Estimates for ideal, clean interfaces

According to ML-r²SCAN+rVV10, NaHoS2(0001) grown on BAs(111)B has a work of separation of 0.7 J/m².

At the ML-r²SCAN+rVV10 level, ZrN(100) grown on TiSi(001) shows a work of separation of 2.28 J/m².